Estimates, from a fitted model

For each compound: ML-estimated electron effective mass [m_e]; ML-estimated volume modulus [gigapascals]; ML-estimated linear thermal expansion coefficient [ppm/K]; ML-estimated band gap E_g [eV]
dichlorine monoxide (Cl₂O) is 2.66, 9, 34.8, 2.77
CsH₃ [#62] is 0.71, 9, 31.7, 5.94
TlAg3Te3 is 0.327, 31, 23.1, 0.42
Co₀.₆₆Sn₀.₃₄Se is 2.37, 68, 13.0, 0.48
HgBi₂Te₄ is 0.116, 36, 16.5, 0.24
HgSe₄Ir₂ is 0.161, 100, 7.9, 0.78
Pb₀.₇Sn₀.₃S is 0.157, 44, 20.4, 0.77
AlZnInO₄ is 0.301, 180, 6.6, 3.98
Ce₂TlS₃ is 2.10, 55, 14.0, 1.70
Cs₂Ga₄Au is 0.275, 29, 23.8, 0.92
Pb₀.₉₂Cd₀.₀₈Se is 0.058, 51, 19.7, 0.29
CoAs6Pb6O16 is 1.15, 44, 16.1, 2.47
Al₀.₉Ga₀.₁As is 0.266, 74, 4.7, 2.25
dipotassium diselenide (KSe) is 0.472, 18, 32.3, 1.70
K3AlGaSb3 is 0.422, 22, 27.4, 0.99
In₀.₅₄Al₀.₄₆GaP₂ is 0.263, 80, 5.2, 2.33